Machine-learning estimates for real and hypothetical materials (not simulated directly)

We ran ML-HSE06 on the (01-1) facet of triclinic Ca4HfN4 in P-1, No. 2 (from the bulk band edges) and found that its ionization potential is 2.82 eV. We ran ML-r2SCAN+rVV10 on the (0001) facet of trigonal Bi4CdSe7 in P-3m1, No. 164 (from the bulk band edges) and found that its ionization potential is 5.83 eV. We ran ML-HSE06 on the (001) facet of orthorhombic Ba5TeS4 in Immm, No. 71 (from the bulk band edges) and found that its ionization potential is 4.62 eV. We ran ML-r²SCAN on the (001) surface of Ca2SnO4 in I4/mmm (from the bulk band edges) and found that its ionization potential is 5.06 eV. When the (112) facet of orthorhombic BaSnF6 in Cmme, No. 67 (from the bulk band edges) is calculated with ML-HSE06, the ionization potential is 10.86 eV. We ran ML-r2SCAN+rVV10 on the (010) facet of orthorhombic Zn4SSe3 in Pmn21, No. 31 (from the bulk band edges) and found that its ionization potential is 6.02 eV. When the (01-12) facet of rhombohedral Ba2Mo6O11 in R-3c, No. 167 (from the bulk band edges) is calculated with ML-HSE06, the ionization potential is 3.81 eV. When the (013) surface of LiAl5O2N4 in P2/m (from the bulk band edges) is calculated with ML-HSE06, the ionization potential is 6.19 eV.